Surrogate-model predictions

Calculations on Cu on Zn's site next to F on S's site in zinc-blende ZnS [F-43m] with ML-HSE06 (remark: shallow levels aren't counted) yield a ε(+1/0) above the valence band maximum of 0.39 eV.
With ML-predicted HSE06, we obtain for the Ca_Ga substitutional defect directly beside substitutional Al on the In site in crystalline InGaZnO4, with Ga and Zn ordered in rows a pair binding energy for a Fermi level at the valence band's top of 0.4 eV.
With ML-predicted HSE06, we obtain for Cu substituting for Zr as a nearest neighbour of the Zr monovacancy in monoclinic ZrO2 [P21/c] (remark: shallow levels aren't counted) a -6/-7 level relative to the VBM of 3.77 eV.
With estimated HSE06, we obtain for interstitial Na and substitutional O on the Si site on neighbouring sites in 4H-SiC [P63mc] a binding energy of the 0 complex of 1.93 eV.
Calculations on the nearest-neighbour pair of Mn substituting for Ga and substitutional P on the Ga site in wurtzite GaN with ML-HSE06 yield a reaction energy gain for Mn_Ga(-1) + P_Ga(+2) → Mn_Ga–P_Ga(+1) of 1.15 eV.
With surrogate HSE06, we obtain for C in place of one Hf atom paired with F substituting for O in monoclinic HfO2 a stabilization energy of the pair in C_Hf(0) + F_O(+1) → C_Hf–F_O(+1) of 0.77 eV.
Calculations on the Cu_i defect and a single Fe atom replacing Ga on neighbouring sites in β-Ga2O3 [C2/m] with ML-predicted HSE06 yield a E_B (neutral) of 1.22 eV.
With ML-estimated r2SCAN, we obtain for Ni in interstitial configuration in the +3 charge state in Al2O3 (corundum) a migration energy of 3.41 eV.